Estimates for ideal, clean interfaces

Within ML-estimated r2SCAN+rVV10, V(111) deposited on WSi2(101) is found to have an interface separation energy of 4.98 J/m2.
Within ML-estimated r2SCAN+rVV10, Ba2BiSbO6(0001) deposited on BaPbO3(110) is found to have an interface separation energy of 1.32 J/m2.
Within ML-estimated r2SCAN+rVV10, PtAl(110) deposited on trigonal SiO2(01-11) (remark: this method failed a lab check: work of separation) is found to have an interface separation energy of 1.95 J/m2.
CaMg2Sb2(0001) deposited on Sr2TiO4(001) was studied in ML-estimated r2SCAN+rVV10, where its interface separation energy equals 1.2 J/m2.
Within ML-estimated r2SCAN+rVV10, Mg(10-10) deposited on Hf2Si(211) is found to have an interface separation energy of 2.15 J/m2.
the interface between Cr(110) and NiSi(111) (MnP structure) was studied in ML-estimated r2SCAN+rVV10 (remark: this method has passed no lab check, and failed one on pairs that react), where its work of interfacial separation per unit area equals 4.18 J/m2.
Within ML-estimated r2SCAN+rVV10, the interface between Cu3Au(111) and Al2O3(01−12) (corundum structure) (remark: this method failed a lab check: a work of adhesion's change between two substrates) is found to have a work of interfacial separation per unit area of 1.23 J/m2.
Within ML-estimated r2SCAN+rVV10, AuSn(10-11) deposited on LaCuO2(01-12) (remark: this method failed a lab check: work of separation) is found to have an interface separation energy of 0.91 J/m2.
Within ML-estimated r2SCAN+rVV10, CuAu(001) deposited on SnF4(001) (remark: this method failed a lab check: work of separation) is found to have an interface separation energy of 0.72 J/m2.
Fm-3m NdTe(100) on P6/mmm HfB2(10-11) was studied in ML-estimated r2SCAN+rVV10, where its interface separation energy equals 1.89 J/m2.
Ca2PI(0001) deposited on Th2N2Te(102) was studied in ML-estimated r2SCAN+rVV10, where its interface separation energy equals 0.29 J/m2.
Ti5Al2C3(0001) deposited on ZrW2(110) was studied in ML-estimated r2SCAN+rVV10, where its interface separation energy equals 4.32 J/m2.
hexagonal Co(0001) deposited on Sr3P2O8(01-15) was studied in ML-estimated r2SCAN+rVV10 (remark: this method failed a lab check: work of separation), where its interface separation energy equals 0.86 J/m2.
Ta6S(100) deposited on Y2C(10-14) was studied in ML-estimated r2SCAN+rVV10, where its interface separation energy equals 2.39 J/m2.
TaC(100) deposited on PbCl2(001) was studied in ML-estimated r2SCAN+rVV10 (remark: this method failed a lab check: work of separation), where its interface separation energy equals 0.53 J/m2.
Within ML-estimated r2SCAN+rVV10, Nb3Au(100) deposited on Ta5Ge3(110) is found to have an interface separation energy of 4.23 J/m2.